Surrogate-model predictions

Formula & Symmetry & System & Method & Remark & Result \\
\hline
monoclinic ZrO2 & P21/c & In occupying one Zr site adjacent to an interstitial Be atom & ML-estimated HSE06 & shallow levels aren't counted & ε(+2/+1) referenced to the valence band edge 0.17 eV \\
β-Ga2O3 & - & Mg_Ga substitutional defect paired with Te at a site normally held by O at nearest-neighbour distance & estimated HSE06 & shallow levels aren't counted & transition level above valence band (+4/+3) 0.53 eV \\
monoclinic HfO2 & - & nearest-neighbor pair of a beryllium atom at an interstitial site and a sodium atom occupying a hafnium site & estimated HSE06 & shallow levels aren't counted & ε(+2/+1) above the valence band maximum 0.31 eV \\
wurtzite AlN & - & Sn_Al substitutional defect with an extra Na atom between lattice sites as its nearest neighbour & ML-predicted HSE06 & shallow levels aren't counted & E(-1/-2) − E_VBM 5.5 eV \\
Hf0.5Zr0.5O2 in hafnia's polar orthorhombic form, with Hf and Zr in alternate (001) planes & - & substitutional Re on the Zr sublattice next to a H_i interstitial & ML-predicted HSE06 & shallow levels aren't counted & +1/-1 charge-state transition energy above the VBM 3.89 eV \\
corundum (Al2O3) & - & Re on Al's site next to interstitial F & surrogate HSE06 & shallow levels aren't counted & transition level for -1/-2 relative to the VBM 6.97 eV \\
wurtzite GaN & - & Na substituting for Ga paired with P occupying one N site at nearest-neighbour distance & estimated HSE06 & shallow levels aren't counted & energy of the +4/+2 transition above the valence band top 0.4 eV \\
4H-SiC & - & Al-on-Si substitution directly beside the Al-on-Si substitution & ML-predicted HSE06 & shallow levels aren't counted & 0/-1 ionization level above the VBM 0.25 eV \\